Machine-learning estimates for known or invented materials (not calculations)

formula; space group; method; density of states at the Fermi level with spin-orbit coupling [per eV per atom]
LaMgGaNiIr; Cmm2; ML-r²SCAN; 0.509
La₂Ag₂PbSi; P3m1; ML-r²SCAN; 0.130
SrYMg3ZrSi4; P-4m2; ML-r²SCAN; 0.320
Mg₂Pt₃In; Fmmm; ML-r²SCAN; 0.238
NaNi6In13; I-4m2; ML-r²SCAN; 0.403
WHf₃; Cmmm; ML-r²SCAN; 1.15
Pd₂ZrGe; Cmcm; ML-r²SCAN; 0.620
Y3Sc9Ta3SiAg5Rh15; P-42m; ML-r²SCAN; 0.399